ML-r2SCAN+U and HSE06 predicts that KNi2CoO4 (Pbcm) has a static dielectric constant of 9.0.
ML-HSE06 gives BaRu2O6 (Pbam) a static dielectric constant of 43.3.
ML-r2SCAN predicts that Dy₂Si₂O₇ (dysprosium disilicate) (C2/m) has a static dielectric constant of 8.9.
ML-r2SCAN and HSE06 predicts that CuGaOS (P2₁/c) has a static dielectric constant of 8.6.
ML-r2SCAN predicts that Gd(NO₃)₃ (P2₁) has a static dielectric constant of 5.43.
ML-r2SCANh predicts that LuAlO₃ (LuAP) (R3c) has a static dielectric constant of 15.9.
ML-r2SCAN and HSE06 predicts that LuCu2O4 (C2/c) has a static dielectric constant of 12.2.
ML-r2SCAN and r2SCAN+rVV10 gives Ge4SnTe6 (Cc) a static dielectric constant of 28.7.
ML-r2SCAN and r2SCAN+rVV10 gives Cs₂GeS₃ (C2/m) a static dielectric constant of 6.9.
ML-r2SCAN predicts that Cs₂NaRhF₆ (Fm-3m) has a static dielectric constant of 5.73.
ML-r2SCAN and r2SCAN+rVV10 predicts that La₂GeBr₂ (R-3m) has a static dielectric constant of 25.8.
ML-r2SCAN predicts that RbLiZnSe₂ (I-4m2) has a static dielectric constant of 9.1.
ML-HSEsol predicts that Bi2GeSe5 (C2) has a static dielectric constant of 26.5.
ML-r2SCAN and r2SCAN+rVV10 gives ordered Cs₀.₅Rb₀.₅CaSb (P4mm) a static dielectric constant of 10.1.
ML-r2SCAN+U and HSE06 gives MnPtF₆ (R-3) a static dielectric constant of 5.25.
ML-r2SCAN predicts that Rb3Al3Zn4Hg2S12 (I-42m) has a static dielectric constant of 10.0.